Estimates for ideal, clean interfaces

ML-estimated r²SCAN+rVV10 run on NaInS2(10-14)/SrCaSi(001) interface finished: work of separation = 1.11 J/m²
ML-estimated r²SCAN+rVV10 run on AuSn(10-10)/TaB2(10-11) interface finished: work of separation = 1.33 J/m²
ML-estimated r²SCAN+rVV10 run on Er(0001)/Pd2Si(10-10) interface finished: work of separation = 3.84 J/m²
ML-estimated r²SCAN+rVV10 run on Ni3Si(100)/HfO2(001) (Pbca) interface (remark: this method failed a lab check: work of separation) finished: work of separation = 2.09 J/m²